tetragonal K2Be17S18(001) (P-421m) by ML-r2SCAN → ionization energy 1.90 eV